Output of a DFT surrogate for real and hypothetical materials (not first-principles results):

Calculations on HfO2(111) [P21/c] with an YSi2(001) [I41/amd] overlayer with ML-r2SCAN+rVV10 with HSE06 band edges (remark: this method failed a lab check) yield an electron barrier of 1.46 eV.
Calculations on KDyS2(0001) [R-3m] with an Au(111) [Fm-3m] overlayer with ML-r2SCAN+rVV10 with HSE06 band edges (remark: this method failed a lab check; 4f levels left out) yield an electron barrier of 2.96 eV.